Surrogate-model predictions

At the estimated HSE06 level, Fe in place of one Al atom paired with Ti at an Al site in wurtzite AlN [P63mc] shows a charge-conserving binding energy for Fe_Al(-1) + Ti_Al(+1) → Fe_Al–Ti_Al(0) of 0.85 eV.
At the ML-estimated HSE06 level, B on Zn's site next to interstitial H in wurtzite ZnO (remark: shallow levels aren't counted) shows a ε(+2/0) above the valence band maximum of 2.52 eV.
According to estimated HSE06, the Ga_Si-K_i pair in diamond cubic Si has an energy lowering upon pairing, Ga_Si(-1) + K_i(+1) → Ga_Si–K_i(0) of 0.6 eV.
At the ML-hybrid DFT (HSE06) level, Be on C's site next to interstitial vanadium (V, which isn't a vacancy) in C [Fd-3m] (remark: shallow levels aren't counted) shows a (0/−1) level's depth below the conduction band minimum of 1.98 eV.
According to estimated HSE06, Ca at a site normally held by Ga and the Li-on-Ga substitution side by side in In0.5Ga0.5As, with In and Ga in alternate (001) planes (the real alloy is mostly random) has a binding energy (positive if they attract) (Fermi level at the valence band's top) of 0.35 eV.
According to estimated HSE06, Te on O's site next to Y on Al's site in alpha-Al2O3 has a binding energy (positive if they attract) (Fermi level at the conduction band's bottom) of 0.37 eV.
According to surrogate r2SCAN, the +2 state of Co in interstitial configuration in Y3Al5O12 (garnet) has a hopping barrier for long-range diffusion of 0.83 eV.
At the ML-estimated HSE06 level, substitutional S on the O site paired with Cu occupying one Si site at nearest-neighbour distance in low quartz (SiO2) shows a binding energy of the +2 complex of 6.48 eV.
According to ML-predicted r2SCAN, Ta_Ga bound to a nearest-neighbour Ga vacancy in charge state 0 in GaSb (zinc-blende) has a hopping barrier for long-range diffusion of 1.8 eV.
At the ML-predicted HSE06 level, Te at a site normally held by O with one O atom in an interstitial position as its nearest neighbour in bixbyite Y2O3 shows a fixed-charge binding energy for Te_O(+2) + O_i(0) → Te_O–O_i(+2) of 2.92 eV.
According to ML-estimated r2SCAN, migration of interstitial Ru in GaP [F-43m] (zinc-blende, charge 0) has a migration barrier of 0.93 eV.
At the estimated HSE06 level, Sn on Hf's site next to interstitial N in monoclinic HfO2 [P21/c] shows a binding energy (positive if they attract) (Sn_Hf(-2) + N_i(-3) → Sn_Hf–N_i(-5)) of -0.76 eV.
At the estimated HSE06 level, Ga on Ti's site next to interstitial Co in rutile TiO2 [P42/mnm] (remark: shallow levels aren't counted) shows a ε(+2/+1) − E_V of 1.04 eV.
At the ML-predicted HSE06 level, sodium on the germanium site paired with an O_i interstitial in rutile GeO2 shows an association energy for Na_Ge(+1) + O_i(+1) → Na_Ge–O_i(+2) of 1.66 eV.
According to surrogate HSE06, Zr in place of one Hf atom paired with an O atom at an interstitial site in HfZrO4 [Pc] (an ordered alloy) has a binding energy (attraction positive) for Zr_Hf(0) + O_i(+2) → Zr_Hf–O_i(+2) of 0.14 eV.
According to ML-predicted HSE06, W on Sc's site next to a vacancy of O in cubic Sc2O3 [Ia-3] has a binding energy for all-neutral constituents of 1.09 eV.
At the ML-estimated r2SCAN level, diffusing Mn interstitials [+1] in LaAlO3 [R-3c] (rhombohedral) shows a kinetic barrier to long-range diffusion of 1.76 eV.
At the ML-estimated HSE06 level, one Ca atom in place of a host Sn atom paired with a single Be interstitial at nearest-neighbour distance in rutile SnO2 [P42/mnm] (remark: shallow levels aren't counted) shows a thermodynamic +1/0 level above the valence band of 0.46 eV.
At the surrogate HSE06 level, Cd on Si's site next to Mo on Si's site in sinoite (Si2N2O) shows a binding energy evaluated at the conduction band's bottom of -1.46 eV.
According to estimated HSE06, Y on Ga's site next to interstitial H in zinc-blende GaAs has a binding energy (positive if they attract) (Fermi level at the conduction band's bottom) of 0.36 eV.
At the surrogate HSE06 level, a single Sn atom replacing Zn and substitutional Al on the Ga site side by side in InGaZnO4 [P2/m] (an ordered alloy) shows a E_B (neutral) of 0.02 eV.
According to estimated HSE06, the In_W substitutional defect immediately neighbouring the O-on-Se substitution in 2H-WSe2 [P63/mmc] has a binding energy (positive if they attract) (between neutral defects) of 0.46 eV.
At the surrogate HSE06 level, B on N's site next to Ba on B's site in hexagonal BN shows a charge-conserving binding energy for B_N(0) + Ba_B(-1) → B_N–Ba_B(-1) of 1.35 eV.
According to ML-HSE06, W on Ga's site next to interstitial Mn in wurtzite GaN has a pair binding energy for a Fermi level at the conduction band's bottom of 1.27 eV.
At the surrogate HSE06 level, the Be_i-Fe_i complex in diamond-cubic Ge [Fd-3m] shows a neutral binding energy of 0.66 eV.
According to ML-HSE06, a complex of an extra, interstitial carbon atom and an extra, interstitial copper atom in 4H-SiC has a binding energy for C_i(-1) + Cu_i(0) → C_i–Cu_i(-1) of 2.56 eV.
According to surrogate HSE06, an extra, interstitial nitrogen atom next to an oxygen atom at an interstitial site in 2H-MoS2 has a binding energy (positive if they attract) (N_i(-1) + O_i(0) → N_i–O_i(-1)) of 0.55 eV.
At the ML-estimated r2SCAN level, C on Mo moving with a neighbouring V_Mo in bcc Mo shows an energy barrier for diffusion (excluding formation) of 1.53 eV.
At the ML-predicted r2SCAN level, diffusing Hf interstitials in charge state +2 in WS2 (bulk 2H) shows a migration enthalpy of 1.49 eV.
According to estimated r2SCAN, Ru on interstitial sites, q = +1 in ZrO2 [P42/nmc] (tetragonal) has an activation energy for migration of 1.87 eV.
According to ML-predicted HSE06, Si occupying one Ga site and Ca substituting for Ga on neighbouring sites in β-Ga2O3 has a binding energy with the Fermi level at the host's own trapped hole's level of 0.12 eV.
At the ML-estimated HSE06 level, Cr atom at an interstitial site with charge +2 in CdTe (zinc-blende) shows a migration barrier of 0.66 eV.